Approximate values from a learned model for possibly hypothetical materials.

At the ML-HSE06 level, Sb₂Si₂Te₅ in P3̄m1, No. 164 shows a predicted VBM–CBM gap of 0.1 eV.

At the ML-PBEsol level, the (110) surface of Pt₇Re₂Al₅Zr₃ in I4̄3m, No. 217 shows an E_vac − E_F of 4.4 eV.

At the ML-HSE06 level, interstitial H (Hᵢ) in aluminum trifluoride (AlF₃) in R3̄c, No. 167 (remark: further charges may be stable) shows a charge-state transition level (0/−) referenced to the VBM of 7.6 eV.

At the ML-r2SCAN level, AuSr₂B₂Si₃P₆ in I4̄2m, No. 121 shows a B_0 of 81 GPa.

At the ML model of a dielectric-dependent hybrid + SOC level, the SrSnO₃/Sr₀.₅Ca₀.₅Sn₀.₂₅Ti₀.₇₅O₃ interface (substrate: LaScO₃(001)) (remark: this method failed a lab check) shows a CBM of Sr₀.₅Ca₀.₅Sn₀.₂₅Ti₀.₇₅O₃ relative to SrSnO₃ of 0.1 eV.

At the ML model of a dielectric-dependent hybrid + SOC level, the CaSnO₃/SrₓPb₁₋ₓTiO₃ (x = 0.5) interface (substrate: PrScO₃(001)) (remark: this method failed a lab check) shows a VBM of CaSnO₃ relative to Sr₀.₅Pb₀.₅TiO₃ of -1.7 eV.

At the ML-PBEsol level, La8MnZn7Ga2Ni2 in I4/mmm shows an electrical resistivity at 300 K of 146 μΩ-cm.

At the ML-r2SCAN+rVV10 level, the (100) surface of Ag₅SbTe₄ in Cmc2₁, No. 36 shows an E_vac − E_VBM of 5.1 eV.

According to ML-r2SCAN, cadmium metaphosphate (CdP₂O₆) in C2/c, No. 15 has a B_0 of 52 GPa.

At the ML-r2SCAN with HSE06 band edges level, a Zr₃Au/α-Ga₂O₃(0001) Schottky junction (remark: this method failed a lab check) shows an n-type SBH of 0.0 eV.

According to ML-r2SCAN, a neutral N vacancy (VN) in GaBa₂GeN in P2₁/m, No. 11 (nitrogen chemical potential at its upper limit) has a formation enthalpy of 1.6 eV.

According to ML-r2SCAN, YScIn2Ge2Pd3 in P3m1 has a formation energy of -0.8 eV per atom.